{"formula": "ordered Mg₀.₅Zn₀.₅Au₇", "sg": "P4/mmm, No. 123", "xc": "ML-r²SCAN", "R at λ = 450 nm [%]": 43.7}
{"formula": "TiRh4Zn2Sn", "sg": "P4/mmm", "xc": "ML-r²SCAN", "Debye sound velocity vD [km/s]": 3.03}
{"formula": "CoNi₆Cu", "sg": "P4/mmm, No. 123", "xc": "ML-r²SCAN", "min(E_non-FM) − EFM [meV per magnetic atom]": 44}
{"formula": "CsAg₃LaCr₃Br₆Cl₆", "sg": "P4mm, No. 99", "xc": "ML-r²SCAN+rVV10", "magnetic moment [Bohr magnetons per atom]": 0.537}
{"formula": "ordered Zn₀.₅Cd₀.₅SiSb₀.₅P₁.₅", "sg": "P1̄, No. 2", "xc": "ML-r²SCAN+rVV10", "Debye temperature θD from the average phonon frequency [K]": 466}
{"formula": "ordered PrMg₀.₅Zn₀.₅Ni", "sg": "Ibam, No. 72", "xc": "ML-r²SCAN", "minimum unscreened plasma energy over polarizations [eV]": 2.73}
{"formula": "Fd-3m TiW(111) [bcc (111)] on I-42d ZnSiAs2(110)", "xc": "ML-r²SCAN+rVV10", "interface dipole barrier [eV]": -1.12}
{"formula": "Ni2Sb", "sg": "P-62m", "xc": "ML-r²SCAN", "elastic stiffness constant C44 [GPa]": 32.7}
{"formula": "Rb₂LaYTe₄", "sg": "P2/m, No. 10", "xc": "ML-r²SCAN+rVV10", "predicted minimum direct band gap [eV]": 1.87}
{"formula": "Hg2Ta2O7", "sg": "Fd-3m", "xc": "ML-r²SCAN", "electron Fröhlich coupling constant": 1.44}
{"formula": "Na2Si2S5", "sg": "Cmcm", "xc": "ML-r²SCAN+rVV10 shifted to the HSE06 gap", "direct-transition absorption onset at α = 1 × 10⁴ cm⁻¹ [eV]": 4.62}
{"formula": "Ca₅Ag₄Sn", "sg": "P4/mmm, No. 123", "xc": "ML-r²SCAN", "cell volume per atom [Å3/atom]": 25.8}
{"formula": "BaSn₂Sb₂As₄", "sg": "P3m1, No. 156", "xc": "ML-r²SCAN", "electronic density of states at the Fermi level N(EF) [per eV per atom]": 0.0513}
{"formula": "Tl₃AlO₆", "sg": "P1̄, No. 2", "xc": "ML-GW (G0W0 from r²SCAN)", "predicted min. direct gap (incl. SOC) [eV]": 1.53}
{"formula": "CoPd2Pt14Au", "sg": "P3", "xc": "ML-r²SCAN", "calculated density [g/cm3]": 19.3}
{"formula": "MgIn4SnHgGeAs8", "sg": "Cm", "xc": "ML-r²SCAN+rVV10", "reflectance trough wavelength [nm]": 522}
{"formula": "LuMn₃", "sg": "Pm3̄m, No. 221", "xc": "ML-r²SCAN", "Im(ε) at 633 nm": 13.6}
{"formula": "Hg2BrF3", "sg": "Cmcm", "xc": "ML-r²SCAN", "predicted min. direct gap (incl. SOC) [eV]": 1.95}
{"formula": "LaNiSn3", "sg": "Cmmm", "xc": "ML-r²SCAN+rVV10", "−ε′/ε″ (633 nm)": 0.04}
{"formula": "La5Pd5Zn2", "sg": "F-43m", "xc": "ML-r²SCAN", "cohesive energy (E_coh) [eV per atom]": 4.30}
{"formula": "InTiNbO₆", "sg": "P4₃2₁2, No. 96", "xc": "ML-r²SCAN", "calculated density [g/cm3]": 5.53}
{"formula": "Ca₂AcOsO₆", "sg": "P2₁/c, No. 14", "xc": "ML-r²SCAN shifted to the HSE06 gap", "birefringence in the long-wavelength limit": 0.051}
{"formula": "ScEr₂Ni₄Ga₄", "sg": "Immm, No. 71", "xc": "ML-r²SCAN", "hyperbolic window width [eV]": 0.000}
{"formula": "K₃Mn₂V₃ZnO₁₀", "sg": "F4̄3m, No. 216", "xc": "ML-r²SCAN", "maximum on-site magnetic moment [μ_B]": 4.0}